Surrogate-model predictions

GeO2, +1 state of the interstitial N atom, α-quartz
functional: ML-r2SCAN
kinetic barrier to long-range diffusion: 1.37 eV

ZnTe (F-43m), lanthanum at a zinc site paired with a Te_i interstitial
functional: estimated HSE06
neutral complex dissociation energy: 0.27 eV

hafnon (HfSiO4), one N atom in place of a host O atom with Ga substituting for Si as its nearest neighbour
functional: estimated HSE06
binding energy of the -2 complex: -0.64 eV

monoclinic ZrO2 (P21/c), nearest-neighbour pair of F at a site normally held by O and an extra Na atom between lattice sites
functional: ML-estimated HSE06
binding energy (positive if they attract) (between neutral defects): 0.42 eV